# Predictions of a model fitted to DFT

Compound, Symmetry, Case, Functional, Remark, Result
K3RbTaRhO12, R-3m, (10-11)-oriented surface, ML-r²SCAN, -, IP 4.5 eV
Ba2FeWO8, I-4, -, ML-r²SCAN, -, effective hole mass 9 mₑ
Ra3GeO4, Pmn21, -, "an ML model of a calculation of effective masses (r2SCAN on HSE06's structure, without spin-orbit coupling)", -, mean hole effective mass mh* 1.2 mₑ
amorphous Fe35Cu45B20, -, -, ML-r²SCAN, a learned potential made the glass, per-atom formation energy 0.1 eV atom⁻¹
ordered W0.5Mo0.5S2, P-6m2, Tm-on-W substitution, ML-r2SCAN+rVV10 with HSE06 band edges, further charges may be stable; 4f levels left out, charge-state transition level (+/0) referenced to the VBM 0.0 eV
Rb2Mo9, Cmcm, -, ML-revTPSS, -, ΔHf 0.3 eV atom⁻¹
LaAsO4, I41/amd, -, ML-r²SCAN, -, optical dielectric constant calculated with r2SCAN 3.3
SrNdInO4, I4mm, -, ML-r²SCAN, -, αV/3 at 300 K 10 ×10⁻⁶ K⁻¹
Ca3Mo2Si4O14, C2/c, at 300 K, ML-r2SCAN+U, -, lattice thermal conductivity κ_pure of isotopically pure material 2.2 W/(m K)
amorphous Hf7Ag76Te17, -, -, ML-r²SCAN, a learned potential made the glass, static relative permittivity εr 20
amorphous Ti89Zn11 oxide, -, -, ML-r2SCAN+rVV10, a learned potential made the glass, modulus of elasticity 121 GPa
"ZnSiN2(100) [Pna21]/AlSb(111)B [F-43m] stack, lattice match 2", -, -, ML-r2SCAN+rVV10 with HSE06 band edges, -, VBM of ZnSiN2 relative to AlSb -1.8 eV
bilayer ScSbS4, -, -, ML-r2SCAN+rVV10, this method failed a lab check, W_sep 0.26 J m-2
AcGaO3, Pm-3m, -, ML-r²SCAN, -, estimated VBM–CBM gap 3.9 eV
Ba3Ti2O7, I4/mmm, "(111)-oriented surface, from the bulk band edges", ML-r2SCAN+U, -, IP 4.3 eV
3C-Ag, -, germanium dissolved at low concentration, ML-r²SCAN, -, enthalpy of solution from the pure element 0.5 eV
In0.5Ga0.5As0.5P0.5/GaAs on GaAs(001), -, -, ML-HSE06 + SOC, this method failed a lab check, CBM of GaAs relative to In0.5Ga0.5As0.5P0.5 0.1 eV
amorphous 55.7ZnO-26.6Ga2O3-17.7WO3 (mol%), -, -, ML-r²SCAN, a learned potential made the glass, static relative permittivity εr 12
I-doped Mo at 750 K, -, -, ML-r²SCAN, -, grain boundary segregation free energy -1.7 eV
NaAgBaF6, R-3m, -, ML-r2SCAN+U, -, ΔHf -2.6 eV atom⁻¹
Mg3Sr on amorphous HfO2 with 4.5 O/nm² between them, -, -, ML-r²SCAN, a learned potential made the glass; this method failed a lab check, effective metal work function 3.3 eV
K2UAs2O9, Pmmn, -, ML-r²SCAN, -, average electron effective mass 36 mₑ
Ni8IrSe8, Fm-3m, -, ML-r²SCAN, -, shear elastic modulus 44 GPa
interface of AlAs with AlxGa1−xN (x = 0.4375) on Al0.5Ga0.5N(0001), -, -, ML-HSE06 + SOC, this method failed a lab check, VBM of AlAs relative to Al0.4375Ga0.5625N 0.9 eV
monolayer WSSe (S side down)/TiN(110) interface, -, -, ML-r2SCAN+rVV10, -, unrelaxed work of separation W_sep 1.2 J m-2
K4(S2)(CO3), P-6m2, -, ML-r²SCAN, -, bulk modulus 23 GPa
interface of InP with GaAs1−xSbx (x = 0.125) on InAs(001), -, -, ML-HSE06 + SOC, this method failed a lab check, VBM of InP relative to GaAs0.875Sb0.125 -0.6 eV
Zr2Mn15C7, Cmcm, -, ML-r²SCAN, -, electrical resistivity at 300 K 111 μΩ-cm
PtP2O7, Pa-3, "(100)-oriented surface, from the bulk band edges", ML-HSE06, -, IP 9.8 eV
Li2Ta2TiCo2O11, Immm, (110)-oriented surface, ML-r2SCAN+U, -, IP 6.1 eV
Sc4AsSe3, R-3m, -, ML-r²SCAN, -, ΔHf -1.8 eV atom⁻¹
Pd4Cu4Cd, I4/mmm, (411)-oriented surface, ML-r²SCAN, -, work function Φ 4.6 eV